Estimated by a model fitted to DFT

At the ML-predicted r2SCAN+rVV10 level, NbIr(100) deposited on Na(100) shows a work of separation of 1.84 J/m2.
According to ML-predicted r2SCAN+rVV10, Fm-3m Pt(110) on C2/m Nb2Se(100) has a work of separation of 3.41 J/m2.
According to ML-predicted r2SCAN+rVV10, I4/mmm Gd2BiO2(101) on Pm-3m NiAl(110) has a work of separation of 1.21 J/m2.
According to ML-predicted r2SCAN+rVV10, Sr4As2O(001) deposited on Fe2O3(10-11) has a work of separation of 1.94 J/m2.
At the ML-predicted r2SCAN+rVV10 level, P213 OsSi(100) on Fm-3m CaO(100) shows a work of separation of 1.76 J/m2.
According to ML-predicted r2SCAN+rVV10, Cu(110) deposited on PtF4(110) (remark: this method failed a lab check: work of separation) has a work of separation of 2.45 J/m2.
At the ML-predicted r2SCAN+rVV10 level, Fm-3m ThSe(100) on P-4m2 InGaSb2(001) [zincblende (100)] (remark: this method failed a lab check: work of separation) shows a work of separation of 1.23 J/m2.
At the ML-predicted r2SCAN+rVV10 level, Pd5B2(201) deposited on NbC(100) shows a work of separation of 2.23 J/m2.
According to ML-predicted r2SCAN+rVV10, P-6m2 WN(0001) on P63/mmc NbSe2(0001) has a work of separation of 1.98 J/m2.
At the ML-predicted r2SCAN+rVV10 level, Pd(111) deposited on LaCd(111) shows a work of separation of 3.71 J/m2.
According to ML-predicted r2SCAN+rVV10, TaSi2(0001) deposited on RbHoSe2(0001) (remark: this method failed a lab check: work of separation) has a work of separation of 0.3 J/m2.
According to ML-predicted r2SCAN+rVV10, Pd7Se2(001) deposited on Zr3O(10-11) has a work of separation of 4.29 J/m2.
At the ML-predicted r2SCAN+rVV10 level, YAg(110) deposited on ferroelectric orthorhombic HfO2(110) (remark: this method failed a lab check: work of separation) shows a work of separation of 2.74 J/m2.
According to ML-predicted r2SCAN+rVV10, Li2AgSb(100) deposited on LaP(100) has a work of separation of 1.03 J/m2.
At the ML-predicted r2SCAN+rVV10 level, Pm-3m PrCd(111) on P21/m Pt6Si5(001) shows a work of separation of 3.13 J/m2.
At the ML-predicted r2SCAN+rVV10 level, hexagonal Co(10-11) deposited on Na(111) shows a work of separation of 1.49 J/m2.
According to ML-predicted r2SCAN+rVV10, 1T'-MoTe2(001) deposited on Ga(111) has a work of separation of 0.63 J/m2.
According to ML-predicted r2SCAN+rVV10, Pt2Si(112) deposited on LiI(100) (remark: this method failed a lab check: work of separation) has a work of separation of 0.56 J/m2.
According to ML-predicted r2SCAN+rVV10, ScSe(100) deposited on PbTi3O7(001) (remark: this method failed a lab check: work of separation) has a work of separation of 1.38 J/m2.
According to ML-predicted r2SCAN+rVV10, Y3TaO7(110) deposited on Sb2Te3(0001) has a work of separation of 0.37 J/m2.
According to ML-predicted r2SCAN+rVV10, ZnSnP2(101) deposited on AgInS2(101) has a work of separation of 1.01 J/m2.
At the ML-predicted r2SCAN+rVV10 level, Nb4AlC3(0001) deposited on Pt(111) shows a work of separation of 5.75 J/m2.
At the ML-predicted r2SCAN+rVV10 level, Mo3Ga(100) deposited on HfTe2(0001) shows a work of separation of 1.66 J/m2.
At the ML-predicted r2SCAN+rVV10 level, As2Se3(010) deposited on SrBiO3(010) shows a work of separation of 0.77 J/m2.